Estimates for ideal, clean interfaces

estimated r2SCAN+rVV10 run on I4/m Ti₅Te₄(110) on a P4/mbm Mo₃B₂(110) substrate finished: ideal work of separation = 2.24 J m-2
estimated r2SCAN+rVV10 run on Pm3̄m TmAu(110) on a R3̄m SrSn₂As₂(0001) substrate finished: ideal work of separation = 1.29 J m-2
estimated r2SCAN+rVV10 run on Pm-3m LaPb3(111) on P-3m1 Sc2C(0001) finished: ideal work of separation = 2.4 J m-2
estimated r2SCAN+rVV10 run on P4/mmm MnPt(101) on a Pm3̄m ThTe(111) substrate finished: ideal work of separation = 2.72 J m-2
estimated r2SCAN+rVV10 run on P6₃/mmc Co(101̄0) on a P3̄m1 TiSe₂(0001) substrate finished: ideal work of separation = 1.29 J m-2
estimated r2SCAN+rVV10 run on P2₁/m MoTe₂(001) on a P3̄m1 PtS₂(0001) substrate (remark: this method failed a lab check: work of separation) finished: ideal work of separation = 0.32 J m-2
estimated r2SCAN+rVV10 run on R3̄ ZnPtF₆(011̄2) on a P3₁21 AlPO₄(101̄0) substrate finished: ideal work of separation = 1.05 J m-2
estimated r2SCAN+rVV10 run on R3̄m Bi₄Se₃(0001) on a P6₃/mcm Y₅Si₃(0001) substrate finished: ideal work of separation = 2.63 J m-2
estimated r2SCAN+rVV10 run on P6₃/mmc Ti₂GaC(0001) on a Pm3̄m TiIr₃(110) substrate finished: ideal work of separation = 5.96 J m-2
estimated r2SCAN+rVV10 run on Cmcm SrSn(001) on a P6/mmm ZrB₂(112̄0) substrate finished: ideal work of separation = 1.76 J m-2
estimated r2SCAN+rVV10 run on Fm-3m LaS(100) on Fm-3m KCl(100) (remark: this method failed a lab check: work of separation) finished: ideal work of separation = 0.27 J m-2
estimated r2SCAN+rVV10 run on P4̄m2 AlGaAs₂(001) [zincblende (100)] on an I4/mmm Sr₃Ti₂O₇(001) substrate finished: ideal work of separation = 1.18 J m-2
estimated r2SCAN+rVV10 run on Pm3̄m ZrIr₃(111) on a P4/nmm Bi₂OS₂(001) substrate (remark: this method failed a lab check: work of separation) finished: ideal work of separation = 1.84 J m-2
estimated r2SCAN+rVV10 run on F4̄3m GaP(100) on an I4̄2d ZnGeAs₂(100) substrate finished: ideal work of separation = 2.46 J m-2
estimated r2SCAN+rVV10 run on Pm3̄m PrHg(111) on an Im3̄m V(110) substrate finished: ideal work of separation = 2.63 J m-2
estimated r2SCAN+rVV10 run on Pm3̄m SrHg(110) on a R3̄m HgIn(101̄4) substrate finished: ideal work of separation = 1.42 J m-2
estimated r2SCAN+rVV10 run on WO₂(100) with a Cr(110) overlayer (remark: this method has passed no lab check, and failed one on pairs that react) finished: ideal work of separation = 2.91 J m-2
estimated r2SCAN+rVV10 run on P4/mmm NbIr(110) on P42/mnm SnO2(100) (remark: this method failed a lab check: work of separation) finished: ideal work of separation = 3.14 J m-2
estimated r2SCAN+rVV10 run on F-43m Li2AgSb(110) on P21/c La2SiO5(010) finished: ideal work of separation = 1.14 J m-2
estimated r2SCAN+rVV10 run on Fd-3m YRh2(111) on Cmce Ba5Sb4(201) (remark: this method failed a lab check: work of separation) finished: ideal work of separation = 1.73 J m-2
estimated r2SCAN+rVV10 run on P6₃/mmc Os(0001) on a Cmmm Ta₅B₆(010) substrate finished: ideal work of separation = 6.57 J m-2
estimated r2SCAN+rVV10 run on Pnma FeB(110) on a C2/m HgCdO₂(010) substrate (remark: this method failed a lab check: work of separation) finished: ideal work of separation = 2.17 J m-2
estimated r2SCAN+rVV10 run on P6₃/mcm Nb₅N₆(101̄0) on a P4/nmm TmOI(001) substrate (remark: this method failed a lab check: work of separation) finished: ideal work of separation = 0.91 J m-2
estimated r2SCAN+rVV10 run on P4/nmm Ta₂Se(001) on a Fm3̄m ScSb(100) substrate finished: ideal work of separation = 0.41 J m-2
estimated r2SCAN+rVV10 run on R3̄m PtCoO₂(0001) on a Fm3̄m Al(100) substrate finished: ideal work of separation = 6.54 J m-2
estimated r2SCAN+rVV10 run on Sb(0001) on NbB(111) (CrB structure) (remark: this method has passed no lab check, and failed one on pairs that react) finished: ideal work of separation = 1.48 J m-2
estimated r2SCAN+rVV10 run on I4/mcm CuAl₂(110) on a P2₁2₁2₁ BaSiO₃(001) substrate (remark: this method failed a lab check: work of separation) finished: ideal work of separation = 1.05 J m-2
estimated r2SCAN+rVV10 run on Im3̄m Na(110) on a R3̄m NaInS₂(101̄1) substrate (remark: this method failed a lab check: work of separation) finished: ideal work of separation = 0.74 J m-2
estimated r2SCAN+rVV10 run on Cmcm Gd3NbO7(111) on R-3m BaGeF6(11-20) finished: ideal work of separation = 1.63 J m-2
estimated r2SCAN+rVV10 run on C2/m NbSb₂(101̄) on a P4̄m2 AlInP₂(100) [zincblende (110)] substrate (remark: this method failed a lab check: work of separation) finished: ideal work of separation = 0.9 J m-2
estimated r2SCAN+rVV10 run on ZrSiO₄(101) with a Re(0001) overlayer (remark: this method failed a lab check: a work of adhesion's change between two substrates) finished: ideal work of separation = 1.26 J m-2
estimated r2SCAN+rVV10 run on Pm3̄m ScPt₃(100) on a Pmn2₁ Ag₃AsS₄(010) substrate (remark: this method failed a lab check: work of separation) finished: ideal work of separation = 2.09 J m-2